However they are worded, all statements below give machine-learned estimates of the named method's results, not calculations or measurements. Some random noise has been added.

Next is a complex of one vacancy and one In and two S on adjoining lattice sites in diamond-cubic Ge (remark: all defects neutral), where estimated DFT-HSE06 puts the total vacancy-dopant binding energy at 5.3 eV.
Q: What is the estimated DFT-r2SCAN interface segregation energy for an extra Au atom between lattice sites at the Si(111) face beneath a layer of PdSn (relaxed from COD 9008938) (remark: an idealized interface)? A: -2.7 eV.
Our estimated DFT-r2SCAN estimate of the best-site segregation energy for the N-on-Si substitution at the junction of Hf3Si2 and Si(111) (remark: an idealized interface) is about -2.8 eV.
In estimated DFT-r2SCAN, the work of separation (relaxed, with the impurity staying on whichever surface gives the lower energy) associated with Sn(100) on rhombohedral MoB2-structured MoB2(10-14) with 1.4e15 atoms/cm² of N trapped beneath the film (remark: not checked against measurements) is 0.9 J/m2.
Estimated DFT-r2SCAN puts the work of adhesion (energy per area to part the interface into relaxed surfaces, leaving the impurity where the energy is lower) for rhombohedral perovskite-structured LaAlO3(10-10) covered first with an amount of Cl equivalent to 0.60 ML and then with Rh(001) (remark: not checked against measurements) at 0.4 J/m2.
For the segregation energy per atom (most stable interface position minus a position inside the semiconductor) for C49-TiSi2 on SiGe(001) with the Cu interstitial at the interface (remark: an idealized interface), the estimated DFT-r2SCAN value is -1.7 eV.
Evaluating the separation energy per unit area (after relaxation, impurity kept on the side that minimizes the energy) for rock salt-structured NaCl(001) covered first with 2.4 atoms/nm² of Cl and then with Pb(111) (remark: not checked against measurements) with estimated DFT-r2SCAN gives 0.0 J/m2.
The estimated DFT-r2SCAN prediction for the relaxed adhesion energy (work per area to split the interface, minimized over which surface keeps the impurity) of Sb(0001) deposited over N at 2.00 monolayer coverage on B-terminated aluminium diboride-structured ScB2(11-21) (remark: not checked against measurements) is 0.14 J/m2.
For a system consisting of interstitial Li bound to the dopant-decorated vacancy Bi3V in elemental silicon-I, the estimated DFT-HSE06 interstitial detachment energy (cost of moving the added interstitial far from the cluster, all species neutral) is about 0.63 eV.
Estimated DFT-HSE06 pair binding energy (neutral pair from neutral constituents, energy cost of separating the pair) for the Li(Zr)–Ni(Zr) complex in monoclinic ZrO2 (#14): 0.38 eV.
In the estimated DFT-r2SCAN description of the HfMo2/Si(001) heterointerface hosting the Se_Si substitutional defect (remark: an idealized interface), the minimum segregation energy (interface minus semiconductor interior, at the most favourable site) is about -2.72 eV.
Estimated DFT-r2SCAN predicts the best-site segregation energy (interface minus semiconductor interior) for Bi at a site normally held by Si in the interfacial region of Pt7Cu/SiGe(110) (remark: an idealized interface) to be -1.1 eV.
In the estimated DFT-r2SCAN description of substitutional Bi placed at the NbGe2-on-Si(111) interface (remark: an idealized interface), the interfacial segregation energy (energy at the preferred interface site, taking the semiconductor interior as zero) is -1.44 eV.
With the estimated DFT-r2SCAN functional, the interfacial segregation energy for a substitutional N atom located at the SiGe(110)/VNi2Ga boundary (remark: an idealized interface) works out to -1.5 eV.
